Predictions of a model fitted to DFT for real and hypothetical materials (not simulated directly).

With ML-r2SCAN+rVV10 and HSE06, we obtain for cadmium hydroxyfluoride in P2₁/c a static dielectric constant κ of 6.9. Calculations on KCaAsO₄ in Cmcm with ML-r²SCAN yield a static dielectric constant κ of 8.8. Calculations on PbBe₄HfO₇ in Fmm2 with ML-r2SCANh yield a static dielectric constant κ of 27.0. Calculations on Sr₂VO₃ in Immm with ML-r2SCAN+U and HSE06 yield a static dielectric constant κ of 13.2. Calculations on CaCr₂F₁₂ in R-3 with ML-r2SCAN and r2SCAN+rVV10 yield a static dielectric constant κ of 5.57. With ML-r2SCAN and r2SCAN+rVV10, we obtain for Ba2GeSe4 in P21/m a static dielectric constant κ of 13.0. With ML-r2SCAN+U and HSE06, we obtain for K₂AcPu₃O₁₂ in C2/m a static dielectric constant κ of 13.6. With ML-r2SCAN+U and HSE06, we obtain for Mn(PH₆)₂ in I-42d a static dielectric constant κ of 4.72. Calculations on ordered Hg₀.₅Zn₀.₅S in P-4m2 with ML-r2SCAN and r2SCAN+rVV10 yield a static dielectric constant κ of 14.3. With ML-HSE, we obtain for Li₅Ag₃Ge₄O₁₂ in C2/m a static dielectric constant κ of 9.5. Calculations on Tl₂LaCeSe₄ in P2/m with ML-r2SCAN and r2SCAN+rVV10 yield a static dielectric constant κ of 19.1. With ML-r²SCAN, we obtain for Ca₃AsN in Pm-3m a static dielectric constant κ of 34.2.